Approximate values from a learned model for possibly hypothetical materials (not simulated directly).

ML-r²SCAN+rVV10 run on Na2HgSnSe4 (space group Pc) finished: estimated electronic band gap = 1.5 eV
ML-HSE run on CsSnRhF8 (space group C2/c) finished: estimated electronic band gap = 3.8 eV
ML-r²SCAN with HSE06 band edges run on C17H21BrO (space group P21), Cr_C, in the growth limit that most favours this defect (remark: further charges may be stable) finished: defect formation energy at mid-gap = 4.2 eV
an ML model of a learned potential run on amorphous Y71Ta22Si7 oxide finished: volumetric mass density = 5.7 g cm⁻³
ML-r²SCAN+rVV10 run on monolayer InSe on Pt(111) finished: unrelaxed work of adhesion = 0.9 J/m2
ML-r²SCAN run on TcAl/amorphous ZrO2 stack (remark: a learned potential made the glass; this method failed a lab check) finished: effective metal work function = 3.9 eV
ML-r²SCAN run on Ag3As3Au10 (space group Pm-3m) finished: shear modulus μ = 19 GPa
ML-r²SCAN run on Sr2Pr6In3GaAs3Pt10 (space group P-3m1) finished: plasma frequency ω_p = 2.8 eV
ML-r²SCAN run on largely disordered Al3W/amorphous ZrO2 stack, with 4.5 interfacial O atoms per nm² (remark: a learned potential made the glass) finished: unrelaxed W_sep = 3.0 J/m2
ML-r²SCAN run on Sc2TiSi2 (221) surface (space group P4/mbm) finished: work function Φ = 3.8 eV
ML-r²SCAN run on Mo3Ge/AlP(001) metal-semiconductor junction finished: areal energy density of the interface = 1.4 J/m2
ML-r²SCAN run on MgAg/AlP(001) metal-semiconductor junction finished: areal energy density of the interface = 0.7 J/m2
ML-r²SCAN run on RbSr4YAs4 (space group C2/m) finished: estimated electronic band gap = 0.9 eV
ML-r²SCAN run on GdRuO4 (space group C2/c) finished: hole effective mass = 4 m0
an ML model of a learned potential run on a-Ta5Ge50Se45 (at.%) finished: volumetric mass density = 4.8 g cm⁻³
ML-r²SCAN run on Ag4Al7 (space group C2/m) finished: plasma frequency ω_p = 6.7 eV